non-crystalline ITZO (Zn:In:Sn = 53:30:17) by ML-r2SCAN+rVV10 (remark: a learned potential made the glass) -> elastic modulus 106 GPa
BaRaScWO6 (P31m) by ML-r2SCAN+U -> effective mass of holes 2.92 m_e
monoclinic Hf<sub>3</sub>TiNbN<sub>5</sub> (Cm) by ML-r²SCAN -> shear modulus 169 GPa
monoclinic InSnF<sub>5</sub> (P2<sub>1</sub>/c) by ML-r²SCAN (remark: without LO-TO splitting) -> highest optical phonon frequency at Γ 551 cm^-1
rhombohedral Ba<sub>3</sub>AgBiO<sub>6</sub> (R-3c) by ML-HSE06 -> ion-clamped dielectric constant 4.07
La<sub>0.5</sub>Y<sub>0.5</sub>Al<sub>0.75</sub>In<sub>0.25</sub>O<sub>3</sub>/AgTa<sub>0.25</sub>Sb<sub>0.75</sub>O<sub>3</sub> heterojunction (substrate: SrTiO<sub>3</sub>(001)) by an ML model of a dielectric-dependent hybrid+SOC (remark: this method failed a lab check) -> VBO (La<sub>0.5</sub>Y<sub>0.5</sub>Al<sub>0.75</sub>In<sub>0.25</sub>O<sub>3</sub> − AgTa<sub>0.25</sub>Sb<sub>0.75</sub>O<sub>3</sub>) -0.76 eV
monoclinic BaCuTaSe<sub>4</sub> (P2<sub>1</sub>/m) by ML-r2SCAN+rVV10 -> effective mass of holes 1.20 m_e
amorphous Zr1O0.8N0.8 on InAs by ML-r2SCAN with hybrid band edges (remark: a learned potential made the glass; this method failed a lab check) -> conduction band offset (Zr<sub>1</sub>O<sub>0.8</sub>N<sub>0.8</sub> relative to InAs) 1.88 eV
orthorhombic CaPdP<sub>2</sub>O<sub>7</sub> (Imma) by ML-r²SCAN (remark: without LO-TO splitting) -> highest optical phonon frequency at Γ 1210 cm^-1
Na3InGe12O12 (C2/m) by ML-G0W0 with spin-orbit coupling -> estimated band gap 2.23 eV
HfO<sub>2</sub> (210) (polar orthorhombic hafnia type)/Tl (0001) interface by ML-r2SCAN+rVV10 (remark: this method failed a lab check) -> interfacial work of separation 0.67 J/m²
Pm-3m Ti3AlN(100) on F-43m CGe(110) by ML-r2SCAN+rVV10 (remark: this method failed a lab check) -> interfacial work of separation 3.57 J/m²